1. In₃RhIr₂Y₃ (space group P6̄2m, hexagonal): ML-r²SCAN transverse sound speed 2.0 km/s
2. AlCo₃Ce₂ (space group R3̄m, rhombohedral): ML-r²SCAN Poisson ratio 0.35